Formula; Space group; Method; States at the Fermi level [per eV per atom]
GaRhFeW; Pmmm; ML-r2SCAN; 0.43
La3Pt4Zn2; C2/m; ML-r2SCAN; 0.60
Ca2Sc7Tl6Bi2; P4/mmm; ML-r2SCAN; 0.45
Cu₉Ni₂La₃; Immm; ML-r2SCAN; 0.45
MoCo4Zn3; P-6m2; ML-r2SCAN; 0.55
Ga₃Ru₂Ni; Cmmm; ML-r2SCAN; 0.22
Ca2Pt3LaAl4; P-4m2; ML-r2SCAN; 0.58
SrTi2Fe3Ir2Rh9; P1; ML-r2SCAN; 0.63